Machine-learning estimates, not calculations

At the ML-predicted r2SCAN+rVV10 level, HfSi₂(010) (Cmcm) with a ZrB₁₂(110) (Fm3̄m) overlayer shows a work of separation W_sep of 4 J m⁻².
According to ML-predicted r2SCAN+rVV10, P6/mmm NbAu2(10-10) on C2/m Sr2Ru3O10(10-1) has a work of separation W_sep of 5.2 J m⁻².
At the ML-predicted r2SCAN+rVV10 level, Im-3m Fe(110) on Pnma Sr2Si(001) (remark: this method failed a lab check: work of separation) shows a work of separation W_sep of 2.1 J m⁻².
At the ML-predicted r2SCAN+rVV10 level, I4/mmm Bi2O2Se(101) on I41/amd ScPO4(100) shows a work of separation W_sep of 0.4 J m⁻².
According to ML-predicted r2SCAN+rVV10, Ni₃Si(111) (Pm3̄m) with a CuAl₂(110) (I4/mcm) overlayer has a work of separation W_sep of 3.9 J m⁻².
According to ML-predicted r2SCAN+rVV10, Al3Sc(111) on Ta-ended Ta2AlC(0001) (211 MAX structure) (remark: this method has passed no lab check, and failed one on pairs that react) has a work of separation W_sep of 3.9 J m⁻².
At the ML-predicted r2SCAN+rVV10 level, the interface between Ca(001) and HfSi₂(111) (C49 structure) (remark: this method has passed no lab check, and failed one on pairs that react) shows a work of separation W_sep of 2.3 J m⁻².
At the ML-predicted r2SCAN+rVV10 level, P63/mmc Ru(10-10) on I-42d ZnCN2(110) (remark: this method failed a lab check: work of separation) shows a work of separation W_sep of 1.3 J m⁻².
At the ML-predicted r2SCAN+rVV10 level, HfH₂(101) (I4/mmm) with a MoGe₂(100) (Pnma) overlayer shows a work of separation W_sep of 2.7 J m⁻².
According to ML-predicted r2SCAN+rVV10, LaCuO₂(011̄2) (R3̄m) with a SiSe₂(010) (Ibam) overlayer has a work of separation W_sep of 0.4 J m⁻².
At the ML-predicted r2SCAN+rVV10 level, MnAs(101̄0) (P6₃/mmc) with a Ta₂B(001) (I4/mcm) overlayer shows a work of separation W_sep of 3.2 J m⁻².
According to ML-predicted r2SCAN+rVV10, Ca₄Bi₂O(001) (I4/mmm) with a Nb₃Au(100) (Pm3̄n) overlayer (remark: this method failed a lab check: work of separation) has a work of separation W_sep of 1.4 J m⁻².
According to ML-predicted r2SCAN+rVV10, Zr₃Te(101) (I4̄) with a Co(111) (Fm3̄m) overlayer has a work of separation W_sep of 3 J m⁻².
At the ML-predicted r2SCAN+rVV10 level, P6/mmm YSi2(11-20) on R3c BaB2O4(11-20) (remark: this method failed a lab check: work of separation) shows a work of separation W_sep of 1.2 J m⁻².
According to ML-predicted r2SCAN+rVV10, GaN(101̄0) (P6₃mc) with a HfS₂(0001) (P3̄m1) overlayer has a work of separation W_sep of 0.4 J m⁻².
At the ML-predicted r2SCAN+rVV10 level, SrBi₂O₄(100) (C2/m) with a Ti₅Si₄(100) (P4₁2₁2) overlayer (remark: this method failed a lab check: work of separation) shows a work of separation W_sep of 1.3 J m⁻².
At the ML-predicted r2SCAN+rVV10 level, Ir(110) (Fm3̄m) with a TiGa₃(112) (I4/mmm) overlayer shows a work of separation W_sep of 4.7 J m⁻².
According to ML-predicted r2SCAN+rVV10, Pm-3m TmAu(111) on F-43m ZnS(111)A (remark: this method failed a lab check: work of separation) has a work of separation W_sep of 1.9 J m⁻².
At the ML-predicted r2SCAN+rVV10 level, Ca₄Bi₂O(001) (I4/mmm) with an Ir(110) (Fm3̄m) overlayer (remark: this method failed a lab check: work of separation) shows a work of separation W_sep of 2.1 J m⁻².
At the ML-predicted r2SCAN+rVV10 level, Ta₂C(101̄0) (P3̄m1) with a TaN(100) (Fm3̄m) overlayer shows a work of separation W_sep of 4.8 J m⁻².
According to ML-predicted r2SCAN+rVV10, ZrO₂(001) (P4₂/nmc) with a WC(101̄0) (P6̄m2) overlayer (remark: this method failed a lab check: work of separation) has a work of separation W_sep of 1.1 J m⁻².
According to ML-predicted r2SCAN+rVV10, W₂C(101) (Pbcn) with a Ti(101̄1) (P6₃/mmc) overlayer has a work of separation W_sep of 5.6 J m⁻².
According to ML-predicted r2SCAN+rVV10, the interface between Pb(111) and LaPO₄(001) (monazite structure) (remark: this method failed a lab check: a work of adhesion's change between two substrates) has a work of separation W_sep of 0.4 J m⁻².
At the ML-predicted r2SCAN+rVV10 level, SnO₂(100) (P4₂/mnm) with an YGe(111) (Cmcm) overlayer (remark: this method failed a lab check: work of separation) shows a work of separation W_sep of 2.1 J m⁻².
According to ML-predicted r2SCAN+rVV10, CuGaS₂(110) (I4̄2d) with a CuI(110) (F4̄3m) overlayer has a work of separation W_sep of 0.3 J m⁻².
At the ML-predicted r2SCAN+rVV10 level, CaCd₂As₂(0001) (P3̄m1) with a Zr₅Si₃(0001) (P6₃/mcm) overlayer (remark: this method failed a lab check: work of separation) shows a work of separation W_sep of 2.3 J m⁻².
At the ML-predicted r2SCAN+rVV10 level, Er₂O₂Se(0001) (P3̄m1) with a RbLaO₂(0001) (R3̄m) overlayer shows a work of separation W_sep of 0.3 J m⁻².
At the ML-predicted r2SCAN+rVV10 level, the interface between Rh(111) and GeO₂(101) (rutile structure) (remark: this method failed a lab check: a work of adhesion's change between two substrates) shows a work of separation W_sep of 1.7 J m⁻².
According to ML-predicted r2SCAN+rVV10, Im-3m W(110) on R-3m RbSmSe2(0001) (remark: this method failed a lab check: work of separation) has a work of separation W_sep of 0.4 J m⁻².
At the ML-predicted r2SCAN+rVV10 level, ZnCl₂(010) (Pna2₁) with a VP(101̄0) (P6₃/mmc) overlayer (remark: this method failed a lab check: work of separation) shows a work of separation W_sep of 0.9 J m⁻².
At the ML-predicted r2SCAN+rVV10 level, Ni₂Si(100) (Pnma) with an AuZn(110) (Pm3̄m) overlayer shows a work of separation W_sep of 3 J m⁻².
At the ML-predicted r2SCAN+rVV10 level, CaSnF₆(011̄2) (R3̄) with a HfO₂(210) (Pca2₁) overlayer shows a work of separation W_sep of 1 J m⁻².